Surrogate-model predictions

Within ML-predicted r2SCAN+rVV10, P-31m InSiTe3(0001) on F-43m BAs(111)B is found to have an ideal work of separation of 0.41 J/m².